Surrogate-model predictions for materials that may not exist.

With ML-HSE06 with spin–orbit coupling, we obtain for the In<sub>0.9375</sub>Al<sub>0.0625</sub>As<sub>0.875</sub>Sb<sub>0.125</sub>/InP interface on a (110) Hg<sub>0.4375</sub>Mg<sub>0.5625</sub>Se substrate (remark: this method failed a lab check) a valence band step from InP to In<sub>0.9375</sub>Al<sub>0.0625</sub>As<sub>0.875</sub>Sb<sub>0.125</sub> of 0.56 eV.
With ML-r2SCAN+rVV10, we obtain for amorphous B<sub>0.57</sub>Ca<sub>0.43</sub>O<sub>1.285</sub> (remark: a learned potential made the glass) a Young's modulus of 64 GPa.
Calculations on Gd<sub>3</sub>IrO<sub>6</sub> (Ia-3) with ML-HSE06 yield an estimated energy gap of 2.76 eV.
Calculations on the (231) surface of NbZn4 (I4/m) with ML-r2SCAN yield a surface energy of 1.60 J m⁻².